Approximate values from a learned model

When the In0.5625Al0.1875Ga0.25As/In0.25Al0.625Ga0.125As0.75P0.25 heterojunction, strained to AlAs (110) is calculated with ML-HSE06 + spin-orbit coupling (remark: this method failed a lab check), the valence band offset E_v(first layer) − E_v(second layer) is 0.50 eV.
We ran ML-r²SCAN on BaF8IrK2 (I-4m2, #119) and found that its m_h is 21.0 m0.
We ran ML-HSE06 on GeInLaSe4 (P21, #4) and found that its ε_∞ is 7.43.
When Ni on Zn's site in Ba2ZnGe2O7 (P-421m) is calculated with ML-r2SCAN with HSE06 band edges (remark: further charges may be stable), the trap level E_t − E_v (1+/0) is 2.00 eV.
When N_O in double perovskite calcium orthotellurate is calculated with ML-r2SCAN with HSE06 band edges (remark: further charges may be stable), the trap level E_t − E_v (1+/0) is 1.46 eV.
When the CdxMg1−xTe (x = 0.875)/Hg0.375Cd0.625S0.3125Te0.6875 heterojunction, strained to CdTe (001) is calculated with ML-HSE06 + spin-orbit coupling (remark: this method failed a lab check), the conduction band offset E_c(second layer) − E_c(first layer) is -0.82 eV.
We ran ML-r2SCAN+rVV10 with HSE06 band edges on Sc(0001) on SiO2(111) (α-cristobalite structure) and found that its Schottky barrier height for electrons is 3.06 eV.
When neutral V_Au in Au2Cu2Mg (Imma, #74) (Au-rich growth conditions) is calculated with ML-r²SCAN, the ΔE_f is 1.17 eV.
When Rh(001)/SrVO3(110) (cubic perovskite type) is calculated with ML-r2SCAN+rVV10 (remark: this method failed a lab check), the work of interfacial separation per unit area is 1.75 J/m².
We ran ML-r²SCAN on NbSn2 deposited on AlAs(110) and found that its interface energy is 1.07 J/m².
When the Co8Ir15Zn9 (0001) surface (P3m1, #156) is calculated with an ML model of the study of adsorption in HSE06+D4 (starting from r2SCAN's structures), the ΔE_ads(OH) at the HSE06-D4 level is -0.13 eV.
We ran ML-r2SCAN+rVV10 on amorphous Si77Al20Ca3 oxide (remark: a learned potential made the glass) and found that its density (d) is 2.33 g cm⁻³.
We ran ML-r2SCAN with HSE06 band edges on Br_O in aluminum phosphate (P3121, #152) (in the growth environment that most promotes this defect) (remark: further charges may be stable) and found that its defect formation enthalpy with the Fermi energy at midgap is 2.38 eV.
When amorphous silicon magnesium yttrium oxynitride (Mg/(Si+Mg+Y) = 0.24, Y/(Si+Mg+Y) = 0.07, N/(N+O) = 0.53) is calculated with ML-r2SCAN+rVV10 (remark: a learned potential made the glass), the formation energy relative to the pure elements is -2.01 eV atom⁻¹.
We ran ML-r²SCAN on V2Si4NiSe9 (Imm2) and found that its estimated E_gap is 0.26 eV.
When B2HoNRh2 (I4/mmm, #139) is calculated with ML-r²SCAN, the electrical resistivity at 300 K is 19.5 μΩ·cm.
When Ho2La5Ru2Sn2V (Immm, #71) is calculated with ML-r²SCAN, the formation energy is -0.49 eV atom⁻¹.
We ran ML-HSE06 on O6ThZr2 (Pbcn, #60) and found that its ε_∞ is 4.28.
We ran ML-r2SCAN+rVV10 on Dy8YGa7I24Br8 (Pnma) and found that its conduction-band effective mass is 2.21 m0.
When the (001) surface of CoF2 (P212121) (from the bulk band edges) is calculated with ML-r2SCAN+rVV10, the IP is 6.79 eV.
When Al3BGa12P16 (I-43m, #217) is calculated with ML-r2SCANh, the estimated E_gap is 2.34 eV.
When rhombohedral CuGaO2(01-12)/cubic BaZrO3(110) is calculated with ML-r2SCAN+rVV10 with HSE06 band edges, the valence band offset E_v(film) − E_v(substrate) is 2.05 eV.
When Sn3Pb on amorphous HfO2 with 4.5 O/nm² between them is calculated with ML-r²SCAN (remark: a learned potential made the glass), the rigid work of separation is 2.38 J/m².
We ran ML-r²SCAN on CoMn3Ru20 (Pmm2, #25) and found that its formation energy is 0.03 eV atom⁻¹.